Output of a DFT surrogate (not simulated directly).

HgBeSe2 (Cm) by ML-r2SCAN and r2SCAN+rVV10 => static relative permittivity 14.7